ML-r2SCAN predicts that BaIrBi (space group #62) has a C13 of 46 GPa. ML-r2SCAN predicts that YMnFeC2 (space group I-4m2) has a C13 of 78 GPa. ML-r2SCAN gives Te2Cr3Sc (space group #166) a C13 of 33 GPa. ML-r2SCAN gives Sc3ZrAs4 (space group Cmmm) a C13 of 64 GPa.